Learned estimates of DFT results

Task: estimate the ML-PBEsol+SOC result for PdNbS in P213.
Answer: electron-phonon resistivity at 300 K 116 micro-ohm cm

Q: What does ML-r2SCAN give for amorphous Ta62Si38 oxynitride with 27% N (remark: a learned potential made the glass)?
A: The estimated Eg (with band tails) is 2.55 eV.

Task: estimate the ML-HSE06 result for CaMg15Zn2O18 in C2/m.
Answer: estimated bandgap 5.54 eV

Q: What does ML-r2SCAN give for Sr8Sc3N8 in C2/m?
A: The formation energy from the elements is -1.14 eV/atom.

Task: estimate the ML-HSE06+SOC result for the CdSe1−xTex (x = 0.25)–ZnxMg1−xTe (x = 0.3125) heterointerface, pseudomorphic on MgSe0.1875Te0.8125(110) (remark: this method failed a lab check).
Answer: valence band offset ΔEv (positive if lower in Zn0.3125Mg0.6875Te) 0.06 eV

Task: estimate the ML-r2SCAN result for TiMnAs in P-62m.
Answer: plasma frequency ωp 2.11 eV

Q: What does ML-r2SCAN give for Ba/InAlP2 (001)?
A: The interface energy E_int is -1.87 J m-2.

Task: estimate the ML-PBEsol result for the (101) surface plane of Ti2VSn in Pmmm.
Answer: surface energy 1.87 J m-2

Q: What does ML-r2SCAN+rVV10 give for the (312) surface plane of Ba5O4 in I4/mmm?
A: The surface energy is 0.45 J m-2.

Task: estimate the ML-r2SCAN+rVV10 result for Ni3Sn4 (001)/ThO2 (110) (remark: this method failed a lab check).
Answer: work per unit area to separate the interface into two free surfaces 1.02 J m-2

Task: estimate the ML-r2SCAN+rVV10 result for Pt(001) on B-ended ScB2(0001) (aluminium diboride structure) (remark: this method failed a lab check).
Answer: reversible work per unit area to separate the interface into two free surfaces 5.20 J m-2

Q: What does ML-HSE06 give for a Mg-on-Dy substitution in DyTiO4 in C2/c (remark: further charges may be stable; 4f levels left out)?
A: The trap level Et − Ev (0/−1) is 0.65 eV.